crystal; space group; functional; largest local spin moment inside an integration sphere [μ_B]
V2AuGe; R-3m; ML-r²SCAN; 1.58
Cr4Zr2Si5; Ibam, orthorhombic; ML-r²SCAN; 1.82
Gd2Si2O7; P41212, tetragonal; ML-r²SCAN; 6.89
MoNi2Al5Sr2O14; P-1, triclinic; ML-r2SCAN+U; 1.64
EuPuI4; C2/c, monoclinic; ML-r2SCAN+rVV10; 6.49
In2RhCo3Zr2; Pn-3m, cubic; ML-r²SCAN; 1.47
SnCu2Th; P63/mmc, hexagonal; ML-r²SCAN; 0.20
GaNiHfMn; Cm, monoclinic; ML-r²SCAN; 3.50
SnMnZr; P4/nmm, tetragonal; ML-r²SCAN; 3.79
TiNi7O16; P-3m1, trigonal; ML-r2SCAN+U; 1.30
RhNi4V; P-1, triclinic; ML-r²SCAN; 0.48
Ir7Mg; Cmcm, orthorhombic; ML-r²SCAN; 0.37
Pd9RuSc2; P4/mmm, tetragonal; ML-r²SCAN; 2.11
CuSO3; P-1, triclinic; ML-r2SCAN+U; 0.67
Cs4Co4As5O20; Imma, orthorhombic; ML-r2SCAN+U; 2.84
Ge2UO6; P-31m, trigonal; ML-r2SCAN+U; 1.48
CeAg3Ge2Pd3; I4/mmm; ML-r²SCAN; 0.95
V6Fe4Mg3S24; P-1, triclinic; ML-r2SCAN+U; 3.27
MnYCa2P5; Cmc21, orthorhombic; ML-r²SCAN; 3.36
Al2FeW; Pmm2, orthorhombic; ML-r²SCAN; 2.32
Al18ScNp4La; Fmmm, orthorhombic; ML-r²SCAN; 3.57
Al2LaRh4Mn; P4/mmm, tetragonal; ML-r²SCAN; 3.93
PuO; Fm-3m; ML-r2SCAN+U; 5.08
MnMg4O5; C2/m, monoclinic; ML-r2SCAN+U; 4.22
Sr12Zn2Co6Sb25; C2/m; ML-r2SCAN+U; 1.41
Sn5Ru6; Immm, orthorhombic; ML-r²SCAN; 0.50
Co3OF5; Pmn21, orthorhombic; ML-r2SCAN+U; 2.82
CuFeZn2Zr12Mg2; P-43n, cubic; ML-r²SCAN; 2.10
CuRhIr2; P4/mmm, tetragonal; ML-r²SCAN; 0.30
Hf2Pd8V; C2/m, monoclinic; ML-r²SCAN; 1.77
RuZr2O6; P21/c, monoclinic; ML-r²SCAN; 1.09
NaHg3Ru2S9; P63/mmc; ML-r²SCAN; 0.50